# Neural-network predictions

According to ML-r2SCAN+rVV10, melt-quenched amorphous H0.41C0.32Si0.27 (1.773 g/cc) (remark: a learned potential made the glass) has an E_form of 0.0 eV/atom.

At the ML-r2SCAN meta-GGA level, IrSi3P2(01-2) surface (No. 1) shows a surface energy of 1.5 J/m2.

According to ML-r2SCAN with HSE06 band edges, Mo3Si on a GaN(0001) substrate (remark: this method failed a lab check) has a Schottky barrier height for electrons of 0.9 eV.

According to ML-r2SCAN+rVV10, amorphous Ga16Ge8Te76 (remark: a learned potential made the glass) has a density of 5.5 g/cm3.

According to ML-r2SCAN meta-GGA, Ni on an AlGaN2(000-1) substrate has an interfacial energy of 2.1 J/m2.

At the ML-r2SCAN+U level, ZnNiSiO4 (No. 63) shows a bulk modulus of 175 GPa.

At the ML-r2SCAN with hybrid band edges level, amorphous Al0.9In0.1O1.29N0.14 on 4H-SiC (remark: a learned potential made the glass; this method failed a lab check) shows a CBO (insulator relative to the semiconductor) of -0.1 eV.

According to ML-r2SCAN meta-GGA, SrZrGe2O7 (No. 5) has an average electron effective mass of 0.5 m0.